Estimated by a model fitted to DFT

Y2C3(100) deposited on tetragonal BaTiO3(100) was studied in ML-estimated r2SCAN+rVV10 (remark: this method failed a lab check: work of separation), where its work of separation equals 2.4 J m⁻².
BaB2O4(11-20) deposited on SrF2(111) was studied in ML-estimated r2SCAN+rVV10, where its work of separation equals 0.6 J m⁻².
Within ML-estimated r2SCAN+rVV10, Yb(111) deposited on CuTe(001) is found to have a work of separation of 1.4 J m⁻².
CaAg(010) deposited on LaMg3(111) was studied in ML-estimated r2SCAN+rVV10, where its work of separation equals 1.4 J m⁻².
TaN(10-11) [P-6m2] deposited on LuPd(110) was studied in ML-estimated r2SCAN+rVV10, where its work of separation equals 3.1 J m⁻².
Within ML-estimated r2SCAN+rVV10, Sr4P2O(001) deposited on MgCO3(10-14) is found to have a work of separation of 0.6 J m⁻².
tetragonal HfO2(001) deposited on ZnCr2O4(100) was studied in ML-estimated r2SCAN+rVV10, where its work of separation equals 2.1 J m⁻².
Within ML-estimated r2SCAN+rVV10, Pm-3m VTc(100) on P41212 Ti5Si4(101) is found to have a work of separation of 5.2 J m⁻².
FeNi3(110) deposited on GaF3(01-12) was studied in ML-estimated r2SCAN+rVV10 (remark: this method failed a lab check: work of separation), where its work of separation equals 1 J m⁻².
Within ML-estimated r2SCAN+rVV10, the BN(0001) (layered boron nitride type)/Al3Sc(111) interface (remark: this method failed its lab check) is found to have a work of separation of 0.3 J m⁻².
ZrPtGe(001) deposited on cubic CdSe(110) was studied in ML-estimated r2SCAN+rVV10 (remark: this method failed a lab check: work of separation), where its work of separation equals 1.3 J m⁻².
Au(111) deposited on YFeO3(110) was studied in ML-estimated r2SCAN+rVV10 (remark: this method failed a lab check: work of separation), where its work of separation equals 0.9 J m⁻².
Within ML-estimated r2SCAN+rVV10, Immm V3B4(001) on Pm-3m Ni3Ge(111) is found to have a work of separation of 4.3 J m⁻².
hexagonal Co(10-10) deposited on Ag2O(110) was studied in ML-estimated r2SCAN+rVV10 (remark: this method failed a lab check: work of separation), where its work of separation equals 2.8 J m⁻².
Within ML-estimated r2SCAN+rVV10, Pd5B2(100) deposited on PrPt2(110) is found to have a work of separation of 3.1 J m⁻².
P6222 TaGe2(0001) on Fm-3m TbN(100) was studied in ML-estimated r2SCAN+rVV10 (remark: this method failed a lab check: work of separation), where its work of separation equals 2 J m⁻².
Within ML-estimated r2SCAN+rVV10, NaBiO3(0001) deposited on rhombohedral MoS2(0001) is found to have a work of separation of 0.3 J m⁻².
Within ML-estimated r2SCAN+rVV10, P63/mmc Co(10-11) on Pm-3m TiTc(110) is found to have a work of separation of 4.9 J m⁻².
Within ML-estimated r2SCAN+rVV10, Hf(0001) deposited on BaO2(001) (remark: this method failed a lab check: work of separation) is found to have a work of separation of 6.9 J m⁻².
BeS(110) deposited on GaSb(110) was studied in ML-estimated r2SCAN+rVV10, where its work of separation equals 0.2 J m⁻².
Within ML-estimated r2SCAN+rVV10, V3B2(100) deposited on YbIn(100) is found to have a work of separation of 3.3 J m⁻².
Within ML-estimated r2SCAN+rVV10, RuO2(100) deposited on CoSi2(110) is found to have a work of separation of 3.4 J m⁻².
Within ML-estimated r2SCAN+rVV10, HfIr3(100) deposited on TiTe2(0001) is found to have a work of separation of 1.9 J m⁻².
the orthorhombic perovskite-structured CaZrO3(001)/Ag(001) interface was studied in ML-estimated r2SCAN+rVV10 (remark: this method failed a lab check: a work of adhesion's change between two substrates), where its work of separation equals 0.8 J m⁻².
Within ML-estimated r2SCAN+rVV10, BaNb4O6(001) deposited on Cu3TaSe4(100) (remark: this method failed a lab check: work of separation) is found to have a work of separation of 1.2 J m⁻².
Within ML-estimated r2SCAN+rVV10, Pt2Si(100) deposited on Zr(10-10) is found to have a work of separation of 4.3 J m⁻².
Within ML-estimated r2SCAN+rVV10, Fm-3m Rh(111) on Cmcm HfTe5(010) is found to have a work of separation of 1.4 J m⁻².
Pm-3m YAg(111) on Fd-3m MgCu2(111) was studied in ML-estimated r2SCAN+rVV10, where its work of separation equals 3.1 J m⁻².
HfTe3(001) deposited on BiInO3(110) was studied in ML-estimated r2SCAN+rVV10 (remark: this method failed a lab check: work of separation), where its work of separation equals 0.3 J m⁻².
Au(110) deposited on NiSi(011) was studied in ML-estimated r2SCAN+rVV10, where its work of separation equals 2.5 J m⁻².
tetragonal MoO2(100) deposited on LaGaO3(110) was studied in ML-estimated r2SCAN+rVV10 (remark: this method failed a lab check: work of separation), where its work of separation equals 1.6 J m⁻².
Within ML-estimated r2SCAN+rVV10, Pd(100) deposited on Ba3V2O8(0001) (remark: this method failed a lab check: work of separation) is found to have a work of separation of 0.6 J m⁻².